README: all listed values are machine-learned estimates of what the stated method would give and should not be cited as calculations or measurements. Some random noise has been added.

Modelling the 1NN complex of a single N interstitial with Y on the Al sublattice in θ-Al2O3 (remark: all defects neutral) with ML-HSE06, one finds that the binding energy is 0.7 eV.
Next is the P-on-Si substitution at the junction of Al and SiGe(110) (remark: an idealized interface), where ML-r2SCAN puts the interfacial segregation energy at about -1.2 eV.
ML-r2SCAN interfacial segregation energy for Sn at a site normally held by Ge located at the Ge(111)/PdSi boundary (remark: an idealized interface): -0.7 eV.
Result for a complex of C occupying one N site and W occupying one B site at nearest-neighbour separation in cubic BN, ML-HSE06 level, pair binding energy (energy of the isolated neutral defects minus that of the neutral pair): 2.1 eV.
The ML-r2SCAN result for the segregation energy (dopant energy at the best interface site minus that inside the semiconductor) of one Cl atom in an interstitial position at the buried interface of LaGe-covered Si(001) (remark: an idealized interface) is about -5.70 eV.
Turning to V(110) in contact with rutile-type TiO2(100) across an interface containing Si at an areal density of 11.1 nm^-2 (remark: not checked against measurements), the ML-r2SCAN interfacial work of separation amounts to about 0.9 J/m2.
